Neural-network predictions for known or invented materials (not simulated directly)

ML-r2SCAN gives GeMg₂P (Fm-3m) a ρ_calc of 3.29 g cm⁻³.

ML-r2SCAN gives CaAg2Ni3 (P6/mmm) a volume of 16.1 A^3/atom.